ML estimates for materials that may not exist (not first-principles results).

formula; method; remark; Young's modulus [GPa]
amorphous V43Cu38Al19; ML-r²SCAN; "a learned potential made the glass; the modulus is about 15% above a fully relaxed glass's"; 116
melt-quenched amorphous 56.2Ta2O5–43.8TiO2 (mol%); ML-r²SCAN+rVV10; a learned potential made the glass; 97
amorphous La39Ta38Ti11Co12 oxide; ML-r²SCAN+rVV10; a learned potential made the glass; 88
melt-quenched amorphous 87.6HfO2–9.3TiO2–3.1Y2O3 (mol%); ML-r²SCAN+rVV10; a learned potential made the glass; 146
melt-quenched amorphous 43.9B2O3–56.1HfO2 (mol%); ML-r²SCAN+rVV10; a learned potential made the glass; 81
amorphous Al63Mg22In15; ML-r²SCAN; "a learned potential made the glass; the modulus is about 15% above a fully relaxed glass's"; 62
amorphous Cr36B35H29 at 1.889 g/cm³; ML-r²SCAN+rVV10; a learned potential made the glass; 164
amorphous Sb78Te22 oxide; ML-r²SCAN+rVV10; a learned potential made the glass; 67